Neural-network predictions for possibly hypothetical materials (not first-principles results):

Q: What does ML-r2SCAN+rVV10 give for single-layer arsenene supported on Hf(0001)?
A: The unrelaxed W_sep is 3.5 J/m^2.

Q: What does ML-r2SCAN+rVV10 give for single-layer MoSSe (S side down) supported on PtTe?
A: The unrelaxed W_sep is 0.3 J/m^2.

Q: What does ML-r2SCAN+rVV10 give for monolayer WS2 on PtTe2?
A: The unrelaxed W_sep is 0.3 J/m^2.

Q: What does ML-r2SCAN+rVV10 give for single-layer ZrS3 supported on Fe(110)?
A: The unrelaxed W_sep is 3.6 J/m^2.